MgSr₂BaSi₂O₈ (space group P3̄, #147) by ML-HSE06 hybrid DFT -> electronic permittivity 3.03
ScRh contact to CdTe(110) by ML-r2SCAN with HSE06 band edges (remark: this method failed a lab check) -> electron barrier -0.02 eV
glassy Si–Y–O–N (29 at.% Si, 6.8 at.% Y, 56.5 at.% O and 7.7 at.% N) by an ML model of a learned potential -> density 2.88 g/cm³
β-(AlₓGa₁₋ₓ)₂O₃ (x = 0.375)/β-(AlₓGa₁₋ₓ)₂O₃ (x = 0.625) heterostructure, coherently strained to (010)-oriented β-Al₀.₇₅In₀.₅Ga₀.₇₅O₃ by an ML model of a dielectric-dependent hybrid+SOC (remark: this method failed a lab check) -> electron barrier from the first layer into the second 0.49 eV
ZrH₂(101) deposited on Al₄C₃(0001) by ML-r2SCAN+rVV10 (remark: this method failed a lab check) -> work of separation 1.11 J/m²
ZnCaAs (space group C2/m, #12) by ML-r2SCAN meta-GGA -> bulk modulus 53 GPa
PtSe4 (space group I4/mmm) by ML-r2SCAN+rVV10 -> predicted band gap 0.00 eV
Zn₂CuNi₁₂Cr (101) surface (space group P4/mmm, #123) by ML-RPBE -> adsorption energy of N by RPBE -0.59 eV
W₂B contact to c-BN(001) by ML-r2SCAN meta-GGA -> interface energy 4.54 J/m²
In₂BaTe₄ (space group P4/nbm, #125) by ML-r2SCAN+rVV10 -> mean electron effective mass 0.265 electron masses
Ca₇LaGe₄IrRh₉ (space group F4̄3m, #216) by ML-r2SCAN meta-GGA -> plasma frequency 2.74 eV
C₁₆H₁₂K₂O₆ (space group P2₁/c, #14), Cl replacing O by ML-HSE06 hybrid DFT (remark: further charges may be stable) -> transition level above valence band (+1/0) 2.65 eV
glassy Nb₂₃.₅Ga₃.₉Ti₂.₇O₆₉.₉ by ML-r2SCAN meta-GGA (remark: a learned potential made the glass) -> static dielectric constant 21.6
V₂AlC(0001)/Li₃Sb(110) stack, lattice match 2 by ML-r2SCAN+rVV10 with HSE06 band edges (remark: this method failed a lab check) -> electron barrier 0.09 eV
Rh₃Y₆Ga (201̄) surface (space group P2₁/m, #11) by ML-r2SCAN meta-GGA -> surface energy 1.06 J/m²
Co₂MnSi(110) deposited on Bi(011̄2) by ML-r2SCAN+rVV10 (remark: this method failed a lab check) -> work of separation 1.67 J/m²
Na2LaNpO6 (space group P21/c), at 300 K by ML-r2SCAN meta-GGA -> isotopically pure lattice thermal conductivity 1.69 W/(m K)
Mg₃Mo₃B₄ (space group Amm2, #38) by ML-r2SCAN meta-GGA -> formation energy -0.27 eV per atom
Li2CrW2O8 (space group P-1) by ML-r2SCAN+U and HSE06 -> electronic permittivity 4.69
InGaS3 (space group Cmc21), Si on Ga's site by ML-DD-RSH-CAM (remark: further charges may be stable) -> transition level above valence band (+1/0) 3.14 eV
t-HfO₂(101)/SrF₂(110) stack by ML-r2SCAN+rVV10 with HSE06 band edges -> valence offset (film less substrate) 2.46 eV
MgS/ZnₓCd₁₋ₓS (x = 0.4375) heterostructure, coherently strained to (001)-oriented GaAs by ML-HSE06+SOC (remark: this method failed a lab check) -> electron barrier from the first layer into the second -1.08 eV
Ba2Br3Cl (space group P-4m2) by ML-r2SCAN+rVV10 -> hole mass 2.17 m_e
TmIn₃(110) deposited on ZnSe(110) by ML-r2SCAN+rVV10 (remark: this method failed a lab check) -> work of separation 1.08 J/m²